{"compound": "CuRb3Sb2Se2", "space_group": "P-4m2", "system": "(001) surface", "method": "ML-r2SCAN", "surface energy [J/m²]": 0.16}
{"compound": "(1 2 1) orthorhombic AuV surface", "space_group": "Pnma, orthorhombic", "method": "ML-LDA", "surface energy [J/m²]": 1.85}